# Estimates from a network trained on simulations for real and hypothetical materials

We ran ML-r²SCAN+rVV10 on InMgSbS in P4/mmm and found that its lattice vibrational free energy at 600 K is -195 meV atom⁻¹. We ran ML-r²SCAN on Zr3Zn7Co7HgGe7Pd19 in Amm2 and found that its maximum Drude plasma frequency is 3.28 eV. When Ni$_6$Al$_4$Sc$_2$Gd in Cmmm is calculated with ML-r²SCAN, the crystal density is 6.01 g/cc. When CeAsSe in Pnma is calculated with ML-r²SCAN, the C11 is 120 GPa.